Formula	Symmetry	Theory	Result
Ba9Sr6Sb5P5	P31m	ML-r2SCAN+rVV10 and r2SCAN	⟨ħω_LO⟩ 21.0 meV
tetragonal La<sub>13</sub>FeSn<sub>5</sub>Pt<sub>2</sub>	I4/mmm	ML-r²SCAN	lowest bare plasma energy over all polarisations 1.45 eV
Cu3Mg3(AsO4)4	P21/c	ML-r²SCAN	energy separation to the next conduction band of the same spin 0.01 eV
Tl2CoBrCl3	Amm2	ML-r2SCAN+rVV10 shifted to the HSE06 gap	long-wavelength refractive index 2.01
Cs₂ReICl₅	I4mm	ML-r2SCAN+rVV10	valence band DOS mass 4.0 m_0
TmB3P2O11	P-1	ML-r²SCAN	κ<sub>L</sub>,min 1.80 W/(m K)
triclinic Li<sub>7</sub>Ti<sub>5</sub>O<sub>12</sub>	P1	ML-r2SCAN+U	pressure coefficient of the band gap dE_g/dP -26 meV/GPa
monoclinic Ti<sub>4</sub>Th<sub>3</sub>N	C2	ML-r²SCAN	P-wave velocity V<sub>P</sub> 4.20 km s⁻¹
MnTiO4	Imma	ML-r2SCAN+U	phonon free energy at 600 K -12 meV atom⁻¹
monoclinic Zn<sub>6</sub>Cu<sub>25</sub>Sb<sub>5</sub>P<sub>4</sub>	P2/c	ML-r²SCAN	Q<sub>LSP</sub> (−ε′/ε″) at 633 nm 0.24
hexagonal Hf<sub>2</sub>Mg<sub>12</sub>Zn<sub>5</sub>Pd	P-62m	ML-r²SCAN	smallest principal plasma frequency 2.98 eV
cubic Ir<sub>3</sub>Si(100) covered by cubic CoSi(110), lattice match 3	-	ML-r2SCAN+rVV10	shortest nearest-neighbor distance across the interface 2.28 Å